Estimated by a model fitted to DFT

MgSb<sub>2</sub>O<sub>6</sub>(001) grown on Ba<sub>2</sub>ZrO<sub>4</sub>(001)
functional: ML-r²SCAN+rVV10
work of separation: 1.26 J/m²

Ni<sub>3</sub>B(010) grown on BaI<sub>2</sub>(100)
functional: ML-r²SCAN+rVV10
remark: this method failed a lab check: work of separation
work of separation: 0.99 J/m²